Estimates, from a fitted model

# ML-estimated C12 [GPa]; ML-estimated modulus of rigidity [gigapascals]; ML-estimated formation enthalpy [eV/atom]; ML-estimated atomic volume Ω [Å³]
Ni3.04Al0.836Ga0.044Ta0.08 = 152 80 -0.39 11.46
CeNi6 (Pm-3m) = 123 64 -0.27 13.28
Nd6Ti6Bi4O27 = 95 61 -3.04 13.18
BaMg3Y = 21.0 16 -0.11 31.4
SeO = 13.1 11 -0.55 18.76
CsYF4 = 23.5 19 -3.98 18.49
AlAsSe4 = 2.39 11 -0.46 27.1
ZnCrCu = 82 53 -0.01 13.27